Estimates, from a fitted model

compound | ML-estimated band gap [eV]
HfKTl₂S₈, 2.05
Tl₀.₀₈K₂.₉₂Nb₂AsSe₁₁, 1.49
GaLaNi₂Se₅, 0.76
GaRb₄KTe₂Cl₁₂, 2.58
SF₂, 4.25
RuGaCd₂O₆, 1.40
FeK₂Si₃S₈, 2.48
InB₃H₉Cl₃, 5.39
Ga₀.₇₁Cu₀.₇₃₅Ge₀.₂₈₅Se₀.₀₂S₁.₉₈, 2.15
MoPr₃Br₃O₆ (space group P6₃/m), 2.81
CoO₁₂S₂W₃, 2.54
AgGaSeO, 1.90
NbErO₄, 4.95
Pb₀.₉₆Eu₀.₀₄Te₀.₄₅Se₀.₃₅S₀.₂, 0.42
Al₄Ge₂O₉F₂, 6.86
NaRb₂PS₄, 3.52
Cr₀.₄S₀.₆O₂, 3.24
PtV₂S₆, 0.48
Mg0.97Pb0.03Ti2P2O10, 3.27
AgRb₂Br₂I, 3.35
Tl₂AgSb₀.₇Ir₀.₃Br₆, 1.78
SrRh2Se4, 0.83
BaGa₀.₀₂Fe₃.₉₈O₇, 2.07
K₃Nb₃B₁.₉Al₀.₁O₁₂, 3.73